Surrogate-model predictions

Crystal	Functional	Remark	Result
Pt₃Sn (111)/MgB-ended aluminium diboride-structured MgB₂ (101̄4) stack	estimated r2SCAN+rVV10	this method has passed no lab check, and failed one on pairs that react	reversible work per unit area to separate the interface into two free surfaces 2.94 J/m^2
Pr₂O₂Te (101)/Sc₂O₂S (0001) interface	estimated r2SCAN+rVV10	-	work per unit area to separate the interface into two free surfaces 0.53 J/m^2
MnPt (001)/MgAl₂O₄ (100) interface	estimated r2SCAN+rVV10	this method failed a lab check: work of separation	work per unit area to separate the interface into two free surfaces 2.43 J/m^2
Pm-3m HoRh(110) on Pbcn Mo2C(010)	estimated r2SCAN+rVV10	-	work per unit area to separate the interface into two free surfaces 3.57 J/m^2
Fm-3m Pt(110) on I4/m Nb5Se4(100)	estimated r2SCAN+rVV10	-	work per unit area to separate the interface into two free surfaces 2.63 J/m^2
P42/mnm CoGa3(100) on R-3m Ca2AsI(10-14)	estimated r2SCAN+rVV10	this method failed a lab check: work of separation	work per unit area to separate the interface into two free surfaces 1.05 J/m^2
MgSe (100)/LaScO₃ (100) interface	estimated r2SCAN+rVV10	-	work per unit area to separate the interface into two free surfaces 1.2 J/m^2
V₃B₂ (110)/tetragonal BaTiO₃ (100) interface	estimated r2SCAN+rVV10	this method failed a lab check: work of separation	work per unit area to separate the interface into two free surfaces 3.27 J/m^2
P63/mmc Be(10-11) on F-43m AlAs(110)	estimated r2SCAN+rVV10	this method failed a lab check: work of separation	work per unit area to separate the interface into two free surfaces 1.44 J/m^2
Mg(0001) on Pd2Si(11−21) (Fe2P structure)	estimated r2SCAN+rVV10	this method has passed no lab check, and failed one on pairs that react	reversible work per unit area to separate the interface into two free surfaces 2.28 J/m^2
CoSn₂ (101)/SrMg₂N₂ (0001) interface	estimated r2SCAN+rVV10	this method failed a lab check: work of separation	work per unit area to separate the interface into two free surfaces 0.91 J/m^2
P2/c GdTaO4(001) on R3m MoS2(0001)	estimated r2SCAN+rVV10	-	work per unit area to separate the interface into two free surfaces 0.41 J/m^2
InP (110)/Sc₂S₃ (001) interface	estimated r2SCAN+rVV10	-	work per unit area to separate the interface into two free surfaces 0.66 J/m^2
LaSe (100)/FeAl₃Si₂ (100) interface	estimated r2SCAN+rVV10	-	work per unit area to separate the interface into two free surfaces 1.33 J/m^2
Bi₂Ir₂O₇ (100)/Mo₃Ga (110) interface	estimated r2SCAN+rVV10	-	work per unit area to separate the interface into two free surfaces 3.85 J/m^2
ZrMo₂ (111)/InBO₃ (101̄1) interface	estimated r2SCAN+rVV10	this method failed a lab check: work of separation	work per unit area to separate the interface into two free surfaces 2.7 J/m^2
Tl (0001)/rutile-structured SnO₂ (110) stack	estimated r2SCAN+rVV10	this method failed a lab check: a work of adhesion's change between two substrates	reversible work per unit area to separate the interface into two free surfaces 1.07 J/m^2
CuAl₂ (110)/KCl (110) interface	estimated r2SCAN+rVV10	this method failed a lab check: work of separation	work per unit area to separate the interface into two free surfaces 0.36 J/m^2
Fm-3m Co(111) on Pa-3 RuTe2(111)	estimated r2SCAN+rVV10	this method failed a lab check: work of separation	work per unit area to separate the interface into two free surfaces 2.15 J/m^2
P63/mmc Zn(0001) on Pmmn Cu3Al(100)	estimated r2SCAN+rVV10	-	work per unit area to separate the interface into two free surfaces 2.31 J/m^2
TaS₃ (101̄)/RbNdS₂ (101̄4) interface	estimated r2SCAN+rVV10	this method failed a lab check: work of separation	work per unit area to separate the interface into two free surfaces 0.36 J/m^2
CdTe (110)/Sb₂S₃ (100) interface	estimated r2SCAN+rVV10	-	work per unit area to separate the interface into two free surfaces 0.2 J/m^2
AgMg (110)/C40-structured TaSi₂ (0001) stack	estimated r2SCAN+rVV10	this method has passed no lab check, and failed one on pairs that react	reversible work per unit area to separate the interface into two free surfaces 2.42 J/m^2
Ti (0001)/KTbS₂ (101̄4) interface	estimated r2SCAN+rVV10	this method failed a lab check: work of separation	work per unit area to separate the interface into two free surfaces 2.01 J/m^2
P-31m Ta2N(11-2-1) on I-42d CuAlTe2(110)	estimated r2SCAN+rVV10	this method failed a lab check: work of separation	work per unit area to separate the interface into two free surfaces 1.99 J/m^2
Rh (100)/TaIr₃ (111) interface	estimated r2SCAN+rVV10	-	work per unit area to separate the interface into two free surfaces 5.33 J/m^2
Ce (001)/Si-ended A15-structured Mo₃Si (110) stack	estimated r2SCAN+rVV10	this method has passed no lab check, and failed one on pairs that react	reversible work per unit area to separate the interface into two free surfaces 3.16 J/m^2
Hf₃Si₂ (110)/TiSb₂ (110) interface	estimated r2SCAN+rVV10	-	work per unit area to separate the interface into two free surfaces 3.07 J/m^2
cubic La (100)/Ru (101̄0) interface	estimated r2SCAN+rVV10	-	work per unit area to separate the interface into two free surfaces 3.98 J/m^2
CaAg (010)/Sr₃Ti₂O₇ (001) interface	estimated r2SCAN+rVV10	this method failed a lab check: work of separation	work per unit area to separate the interface into two free surfaces 1.11 J/m^2
fcc Co (110)/AlTaO₄ (010) interface	estimated r2SCAN+rVV10	this method failed a lab check: work of separation	work per unit area to separate the interface into two free surfaces 1.44 J/m^2
LaZn (110)/rhombohedral Ga₂O₃ (011̄2) interface	estimated r2SCAN+rVV10	this method failed a lab check: work of separation	work per unit area to separate the interface into two free surfaces 2.4 J/m^2